Within an ML model of a learned potential, amorphous Ge11Se13Si5Te71 is found to have a mass density of 5.13 g/cm3.
F_O in magnesium selenate (#62) was studied in ML-HSE06 hybrid DFT (remark: further charges may be stable), where its acceptor ionization energy (0/-1) equals 2.80 eV.
Within ML-HSE06 hybrid DFT, the (100) face of YCrF6 (#225) (from the bulk band edges) is found to have an E_vac − E_VBM of 9.78 eV.
Sr6Sb2O11 (#1) was studied in ML-HSE06 hybrid DFT, where its estimated energy gap equals 4.53 eV.
Within ML-HSE06 hybrid DFT, Hf3NbTe2S4 (Cmc21) is found to have an estimated energy gap of 0.00 eV.
Cs3Nb2AsO6F6 (#13) was studied in ML-r2SCAN meta-GGA, where its high-frequency dielectric constant ε∞ equals 2.98.
Within ML-r2SCAN+rVV10, amorphous Ni73Zn27 oxide (remark: a learned potential made the glass) is found to have a modulus of elasticity in tension of 98 GPa.
Fm-3m KF(100)/F-43m NbRuSb(110) was studied in ML-r2SCAN+rVV10 with HSE06 band edges, where its valence band lineup (KF measured from NbRuSb) equals -6.14 eV.
a P6/mmm ZrB2(11-20) contact to P-3m1 Ba5Ta4O15(0001) was studied in ML-r2SCAN+rVV10 with HSE06 band edges (remark: this method failed a lab check), where its electron injection barrier equals 0.47 eV.
Within ML-r2SCAN meta-GGA, SmCo2B2 (#139) is found to have a bulk elastic modulus of 154 GPa.
largely disordered La3Pt on amorphous HfO2 was studied in ML-r2SCAN meta-GGA (remark: a learned potential made the glass; this method failed a lab check), where its Φm,eff equals 3.32 eV.
Within an ML model of a dielectric-dependent hybrid+SOC, Ba0.5Pb0.5ZrO3/SrSnO3 on SrHf0.5Ti0.5O3(001) (remark: this method failed a lab check) is found to have a conduction band lineup (SrSnO3 measured from Ba0.5Pb0.5ZrO3) of -0.89 eV.
Within ML-r2SCAN+U+rVV10, the (0001) surface of Rb2Co3Sn2AuO10 (R3m) is found to have a surface energy of 0.69 J m⁻².
La2Y3Co5Rh5 (Cmmm) was studied in ML-r2SCAN meta-GGA, where its plasma frequency equals 2.64 eV.
Ti alloyed with Tl (T = 900 K) was studied in ML-r2SCAN meta-GGA, where its free energy of grain boundary segregation equals -0.33 eV.
Within ML-r2SCAN with HSE06 band edges, NbPt2 on ZnO(000-1) (remark: this method failed a lab check) is found to have an electron injection barrier of 0.41 eV.